Predictions of a model fitted to DFT (not calculations):

With ML-r2SCAN+rVV10 shifted to the HSE06 gap, we obtain for triclinic Cd₄PS₂Cl (P-1) a birefringence at 589 nm of 0.076.
Calculations on triclinic La₂MnGeO₆ (P-1) with ML-r2SCAN+U shifted to the HSE06 gap yield a birefringence at 589 nm of 0.039.
With ML-r2SCAN+U shifted to the HSE06 gap, we obtain for tetragonal RaMg₃Mn₂O₈ (P4mm) a birefringence at 589 nm of 0.077.
With ML-r2SCAN+U shifted to the HSE06 gap, we obtain for tetragonal RaBiNiRuO₆ (I-4) a birefringence at 589 nm of 0.27.
With ML-r2SCAN shifted to the HSE06 gap, we obtain for LaCu3Se3 (P-31m) a birefringence at 589 nm of 0.30.
Calculations on trigonal LiAgTiF₆ (P-31c) with ML-r2SCAN+rVV10 shifted to the HSE06 gap yield a birefringence at 589 nm of 0.0177.
Calculations on monoclinic C₁₄H₉N₃O₃ (P2₁) with ML-r2SCAN+rVV10 shifted to the HSE06 gap yield a birefringence at 589 nm of 0.58.
Calculations on Sr6Sc2Al4O15 (P2/c) with ML-r2SCAN shifted to the HSE06 gap yield a birefringence at 589 nm of 0.0234.
With ML-r2SCAN+U shifted to the HSE06 gap, we obtain for monoclinic Cd₅MnO₆ (C2/m) a birefringence at 589 nm of 0.045.
Calculations on Ca3GaBi3B2O12 (P-1) with ML-r2SCAN shifted to the HSE06 gap+SOC yield a birefringence at 589 nm of 0.081.
Calculations on orthorhombic K₂NaH₃ (Cmcm) with ML-r2SCAN+rVV10 shifted to the HSE06 gap yield a birefringence at 589 nm of 0.0089.
Calculations on orthorhombic CaSn₂O₅ (Pbam) with an ML model of an independent-particle absorption spectrum (r2SCAN, shifted to HSE06's gap) yield a birefringence at 589 nm of 0.039.
With ML-r2SCAN+U+rVV10 shifted to the HSE06 gap, we obtain for rhombohedral Tl₂CaMnBr₆ (R-3) a birefringence at 589 nm of 0.037.
Calculations on monoclinic K₂Sr₂UO₆ (C2/m) with ML-r2SCAN+rVV10 shifted to the HSE06 gap yield a birefringence at 589 nm of 0.099.
Calculations on BaHg7Pd8F48 (P-1) with ML-r2SCAN shifted to the HSE06 gap yield a birefringence at 589 nm of 0.039.
Calculations on orthorhombic As₂PoSe₂ (Cmce) with ML-r2SCAN+rVV10 shifted to the HSE06 gap yield a birefringence at 589 nm of 1.42.
Calculations on CaCN2 (Pnma) with ML-r2SCAN shifted to the HSE06 gap yield a birefringence at 589 nm of 0.53.
Calculations on monoclinic RbAgBaBr₄ (P2₁/m) with ML-r2SCAN+rVV10 shifted to the HSE06 gap yield a birefringence at 589 nm of 0.043.
With an ML model of an independent-particle absorption spectrum (r2SCAN, shifted to HSE06's gap), we obtain for triclinic Sr₁₄LuTi₇VO₃₂ (P1) a birefringence at 589 nm of 0.030.
With ML-r2SCAN shifted to the HSE06 gap+SOC, we obtain for orthorhombic RbCsUS₄ (Cmcm) a birefringence at 589 nm of 0.48.
With ML-r2SCAN+rVV10 shifted to the HSE06 gap, we obtain for orthorhombic CdAl₂Se₂S₂ (Cccm) a birefringence at 589 nm of 0.073.
Calculations on AgHRhF8 (C2/c) with ML-r2SCAN shifted to the HSE06 gap yield a birefringence at 589 nm of 1.23.
With ML-r2SCAN shifted to the HSE06 gap, we obtain for triclinic K₃SrY₃GeH₁₅ (P-1) a birefringence at 589 nm of 0.47.
With ML-r2SCAN+U shifted to the HSE06 gap, we obtain for hexagonal LiCr₂Cu₃Ni₄O₁₄ (P6₃/m) a birefringence at 589 nm of 0.50.